# Estimates from a network trained on simulations for known or invented materials (not first-principles results)

With ML-r2SCAN meta-GGA, we obtain for the (001) surface of HfCoRhPt intermetallic (space group Pmmm) a γ<sub>surf</sub> of 2.39 J m⁻².

With an ML model of the study of adsorption in HSE06 (starting from r2SCAN's structures), we obtain for the (100) La<sub>3</sub>SbS<sub>3</sub> surface (space group P2<sub>1</sub>3) a DFT-HSE06 adsorption energy of atomic hydrogen of 0.20 eV.